Read every value below as a machine-learned estimate of what the stated method would give, not as a calculation or measurement. Some random noise has been added.

Method: ML-predicted r2SCAN meta-GGA; property: interfacial work of separation (both surfaces relaxed, impurity retained by the one that binds it more strongly); structure: the Al3Sc(111)/WSi2(001) (molybdenum disilicide structure) interface with 1.3e15 N atoms per square centimetre (remark: not checked against measurements); value: 1.5 J/m2.
In the case of the HfRh (relaxed from COD 1522742)/Ge(100) interface with the Te_Ge substitutional defect (remark: an idealized interface), the interfacial dopant segregation energy from ML-predicted r2SCAN meta-GGA is about -2.2 eV.
We consider Os(0001) on Nb2O5(111) (B-type pentoxide structure) with 1.2e15 atoms/cm² of Cl trapped beneath the film (remark: this method failed a lab check: a work of adhesion's change between two substrates), for which the ML-predicted r²SCAN+rVV10 relaxed work of adhesion is 0.6 J/m2.
Checked the ML-predicted HSE06 hybrid DFT E_bind (positive means attraction) for neutral defects for the Pd_Si-Hᵢ complex in zincblende SiGe (modeled as an ordered alloy) and got 1.9 eV.
If ML-predicted HSE06 hybrid DFT is used for a vacancy of O next to interstitial Co in wurtzite ZnO (P63mc), the resulting binding energy (positive if they attract) (between neutral defects) is 1.43 eV.
The ML-predicted HSE06 hybrid DFT result for the binding energy (positive if they attract) (between neutral defects) of the (Au(Ga)–O(Sb)) defect complex in GaSb is 0.9 eV.
ML-predicted HSE06 hybrid DFT binding energy (positive if they attract) (between neutral defects) for vanadium at an interstitial site complexed with a bismuth substitutional on carbon in 4H-SiC (No. 186): 0.5 eV.
ML-predicted HSE06 hybrid DFT | an interstitial Cl atom held at a vacancy decorated with three S on adjacent substitutional sites in diamond cubic silicon (Fd-3m, #227) | sequential binding energy (energy with which the preformed neutral cluster holds one further neutral interstitial) | about 3.9 eV
Note on an interface between LaH2 and Si(111) containing a single N atom replacing Si (remark: an idealized interface): dopant segregation energy with ML-predicted r2SCAN meta-GGA is -0.9 eV.
For the binding energy (positive if they attract) (between neutral defects) of a Co interstitial defect neighboring a vanadium dopant on an Al site in zinc blende AlAs, ML-predicted HSE06 hybrid DFT yields 1.8 eV.
Density functional theory with ML-predicted r2SCAN meta-GGA puts the segregation energy (dopant energy at the best interface site minus that inside the semiconductor) for the ScIr (relaxed from COD 1537629)/Si(111) interface with substitutional Zn on the Si site (remark: an idealized interface) at -1.90 eV.
If you need the interstitial trapping energy for the C_i defect attached to a vacancy decorated with four S on adjacent substitutional sites in diamond-cubic germanium (Fd-3m, #227) (remark: all defects neutral), ML-predicted HSE06 hybrid DFT gives 1.33 eV.
Within ML-predicted HSE06 hybrid DFT, the capture energy (drop in energy on adding one neutral interstitial to the neutral cluster) for a monovacancy with four Mg substituted in its first shell in Si (silicon) with Pt at an interstitial site attached comes to 2.57 eV.
The entry for an oxygen divacancy in zircon-type ZrSiO₄ records the ML-predicted HSE06 hybrid DFT binding energy (positive if they attract) (between neutral defects) as 1.1 eV.
At the ML-predicted HSE06 hybrid DFT level, the E_bind (neutral defects, isolated defects minus complex) for Bi substituting for N neighboring B substituting for Al in wurtzite AlN is about 2.0 eV.
For LaC2 on Si(100) with the Zr interstitial at the interface (remark: an idealized interface), the ML-predicted r2SCAN meta-GGA interface segregation energy (referenced to the dopant inside the semiconductor, negative if the best interface site attracts it) is about -0.97 eV.
ML-predicted HSE06 hybrid DFT predicts the Eb (neutral defects, positive if bound) for a vacancy of O next to Mo on Ti's site in tetragonal SrTiO3 (I4/mcm) to be about 1.7 eV.
The ML-predicted r2SCAN meta-GGA data give the segregation energy (dopant energy at the best interface site minus that inside the semiconductor) for one W atom in an interstitial position located at the Ge(110)/Ru2Si boundary (remark: an idealized interface) as -2.93 eV.
